1. Nb6PtSn [Pm-3, #200]: ML-r2SCAN Im ε_inter at ħω = 3 eV 17.5
2. Sr2Pd6As [C2/m, #12]: ML-r2SCAN Im ε_inter at ħω = 3 eV 9.9